Within ML-r2SCAN+rVV10, Al$_{37}$As$_{34}$ (10$\bar{1}$2) (P3m1, #156) is found to have an E$_{surf}$ of 1.00 J m⁻². Within ML-DFT-r2SCAN, IrGa on AlGaN2(0001) is found to have an interfacial energy γ of 1.42 J m⁻². Pb on Bi's site in La3Bi5O8I4Cl4 (Pmm2) was studied in an ML model of the study of a defect (r2SCAN+rVV10, against HSE06's band edges) (remark: further charges may be stable), where its defect formation enthalpy at mid-gap E$_F$ under the growth conditions most favourable to the defect equals 0.22 eV. Within ML-DFT-r2SCAN, a-SiO$_2$/a-HfO$_2$ (oxide layer: 75% Ge + 25% Ti) (remark: a learned potential made the glass; this method failed a lab check; the HfO2 is largely crystalline) is found to have a ΔVt of -0.070 V.